Rb19Sm13Zn8O40 in P1
functional: ML-r2SCAN+rVV10, quasi-harmonic to first order
mean linear thermal expansion coefficient at 300 K from r2SCAN: 11 10⁻⁶/K

Pnnm CuSe2(010) on Fm-3m NaCl(100)
functional: ML-r2SCAN+rVV10 with HSE06 band edges
remark: this method failed a lab check
n-type Schottky barrier: 4.2 eV

Pb5HfGe4O15 in Cmm2
functional: ML-DD-RSH-CAM with spin-orbit coupling
estimated energy band gap: 4.0 eV

YB12(110) (Fm-3m) on PrMg2(110) (Fd-3m)
functional: ML-r2SCAN+rVV10
remark: this method failed a lab check
work of interfacial separation: 3.4 J m⁻²

Nb6Cr7 in R-3m, (01-12) face
functional: ML-r2SCAN
γ_surf: 2.7 J m⁻²

Pm-3m ZrIr3(110) on P-4m2 AlInAs2(100) [zincblende (110)]
functional: ML-r2SCAN+rVV10
remark: this method failed a lab check
work of interfacial separation: 3.5 J m⁻²

Ca3LaB9O18 in P63/m, neutral O vacancy, O-rich
functional: ML-r2SCAN
defect formation energy: 6.1 eV

RbCo16Sn2 in Cm
functional: ML-r2SCAN
unscreened plasma frequency: 3.6 eV

RhBO3 in R-3c
functional: ML-r2SCAN, quasi-harmonic to first order
mean linear thermal expansion coefficient at 300 K from r2SCAN: 4 10⁻⁶/K

CuTe2 in P-3m1, neutral Te vacancy, Te-rich
functional: ML-r2SCAN+rVV10
defect formation energy: 0.7 eV

La0.5Y0.5ScO3/SrTi0.25Ge0.75O3 on SrTiO3(001)
functional: an ML model of a dielectric-dependent hybrid + SOC
remark: this method failed a lab check
VBM of La0.5Y0.5ScO3 relative to SrTi0.25Ge0.75O3: -0.1 eV

CaNb2S4 in Pbcm
functional: ML-r2SCAN
G: 51 GPa

AlSiSe3 in P-31m, bromine at the selenium position
functional: ML-r2SCAN+rVV10 with HSE06 band edges
remark: further charges may be stable
(1+/0) donor level above the valence band: 2.1 eV

Sr3Mg3TlBF16 in I-4
functional: ML-PBE0
remark: without LO-TO splitting
highest optical phonon frequency at Γ: 851 cm-1

VN(100) (Fm-3m) on Ga4GeO8(20-1) (C2/m)
functional: ML-r2SCAN+rVV10 with HSE06 band edges
remark: this method failed a lab check
n-type Schottky barrier: -0.1 eV

Ga2P3N7 in P2_12_12
functional: ML-r2SCAN
high-frequency dielectric constant ε_∞ (r2SCAN): 4.5